Tb3MnSbS5 in P4/m, at 300 K
functional: ML-r²SCAN+rVV10
isochoric heat capacity per unit volume: 1.76 MJ/(m³ K)

Y2GaGd3 in P42mc
functional: ML-r2SCAN
imaginary part of the interband dielectric function at 3 eV: 10.8